# Learned estimates of DFT results for known or invented materials (not simulated directly)

[an ML model of a dielectric-dependent hybrid + SOC] NaSbO3/BiGa0.5In0.5O3 (substrate: SrTiO3(001)) (remark: this method failed a lab check): conduction-band edge of the second layer above that of the first layer = 1.87 eV
[ML-r2SCAN+rVV10] LaSc26Sn13 [P4mm]: predicted band gap = 0.00 eV
[ML-r²SCAN] Cu2Pd3Si [R-3m]: predicted band gap = 0.00 eV
[ML-r2SCAN+rVV10] Bi2O2S [I4/mmm], (101) surface: surface energy γ = 0.69 J/m^2